Surrogate-model predictions

- film of Ta$_3$Al$_2$C (100) on Lu$_2$Ti$_2$O$_7$ (100): ML-predicted r2SCAN+rVV10 (remark: this method failed a lab check: work of separation) work of separation 2.1 J/m²
- film of TaSb$_2$ (10$\bar{1}$) on monoclinic MoO$_2$ (10$\bar{1}$): ML-predicted r2SCAN+rVV10 work of separation 1.1 J/m²
- Fm-3m ScB12(111) on Fm-3m Al(111): ML-predicted r2SCAN+rVV10 work of separation 3.5 J/m²
- Ca (001) on Sc-terminated ScB$_2$ (0001) (aluminium diboride structure): ML-predicted r2SCAN+rVV10 (remark: this method has passed no lab check, and failed one on pairs that react) work of separation 1.5 J/m²
- film of Ta$_2$Si (112) on Ru (10$\bar{1}$1): ML-predicted r2SCAN+rVV10 work of separation 5.4 J/m²
- film of Li (111) on Ca$_2$PI (10$\bar{1}$4): ML-predicted r2SCAN+rVV10 (remark: this method failed a lab check: work of separation) work of separation 0.6 J/m²
- film of YZn (100) on Co$_2$AlSi$_2$ (01$\bar{1}$1): ML-predicted r2SCAN+rVV10 work of separation 3 J/m²
- Pm-3m Sr3SnO(100) on I4/mmm ZrH2(112): ML-predicted r2SCAN+rVV10 work of separation 1.9 J/m²
- R-3m KErS2(10-14) on Pm-3m CsPbBr3(100): ML-predicted r2SCAN+rVV10 work of separation 0.6 J/m²
- Zn(0001) on ZnTiO3(0001) (ilmenite structure): ML-predicted r2SCAN+rVV10 (remark: this method failed a lab check: a work of adhesion's change between two substrates) work of separation 1 J/m²
- Im-3m Ta(110) on Immm LiC(101): ML-predicted r2SCAN+rVV10 (remark: this method failed a lab check: work of separation) work of separation 3.1 J/m²
- Mo(110) on VSi2(0001) (C40 structure): ML-predicted r2SCAN+rVV10 (remark: this method has passed no lab check, and failed one on pairs that react) work of separation 5 J/m²
- R-3m CuGaO2(01-12) on Cmcm AgCuS(010): ML-predicted r2SCAN+rVV10 work of separation 0.4 J/m²
- film of Cu$_3$Al (100) on Ti$_2$AlC (0001): ML-predicted r2SCAN+rVV10 work of separation 4.1 J/m²
- film of Be (0001) on monoclinic BiVO$_4$ (110): ML-predicted r2SCAN+rVV10 (remark: this method failed a lab check: work of separation) work of separation 1 J/m²
- film of Zr$_3$Te (100) on VN (100): ML-predicted r2SCAN+rVV10 work of separation 2.4 J/m²